# Output of a DFT surrogate for possibly hypothetical materials (not first-principles results)

SiSe₂ (0001) (space group P-3m1) by ML-r2SCAN+rVV10 => specific surface energy 0.16 J/m^2
HfSnS₃ (103) (space group Pnma) by ML-r2SCAN+rVV10 => specific surface energy 0.34 J/m^2
Cs6UMo4O18 (space group P-1), (001) surface by ML-DFT (r2SCAN) => specific surface energy 0.17 J/m^2
BaRh2Ga5 (space group Immm), (011) surface by ML-DFT (r2SCAN) => specific surface energy 0.96 J/m^2
Ru₂CuSn (001) (space group Pbcm) by ML-DFT (r2SCAN) => specific surface energy 1.56 J/m^2
VSeF₃ (001) (space group P2₁/c) by ML-r2SCAN+rVV10 => specific surface energy 0.22 J/m^2
Ca₄CGe (11-1) (space group C2/m) by ML-DFT (r2SCAN) => specific surface energy 0.64 J/m^2
RbAgMg₂Cd₂Al₂Te₈ (001) (space group P-4) by ML-DFT (r2SCAN) => specific surface energy 0.27 J/m^2
ZrTa₂Nb₂O₁₂ (010) (space group Cmce) by ML-DFT (r2SCAN) => specific surface energy 0.80 J/m^2
Ba₃Pt₂Sn₇ (131) (space group Cmmm) by ML-DFT (r2SCAN) => specific surface energy 0.59 J/m^2
MoW₂B (150) (space group Cmcm) by ML-DFT (r2SCAN) => specific surface energy 3.44 J/m^2
TiMnO3 (space group Pnma), (011) surface by ML-DFT (r2SCAN) => specific surface energy 1.11 J/m^2